Surrogate-model predictions

interface between Y(0001) and Ti-terminated Ti₂AlN(0001)
functional: ML-predicted r2SCAN+rVV10
remark: this method has passed no lab check, and failed one on pairs that react
separation work: 3.31 J m⁻²

P3̄m1 BaMg₂P₂(0001) grown on I4/mcm TlInTe₂(100)
functional: ML-predicted r2SCAN+rVV10
ideal work of separation (W_sep): 0.45 J m⁻²

Im-3m K(110) on P6/mmm HfB2(0001)
functional: ML-predicted r2SCAN+rVV10
ideal work of separation (W_sep): 1.49 J m⁻²

R3c Ag₃AsSe₃(112̄0) grown on Ibam Ba₂ZnBi₂(011)
functional: ML-predicted r2SCAN+rVV10
ideal work of separation (W_sep): 1.08 J m⁻²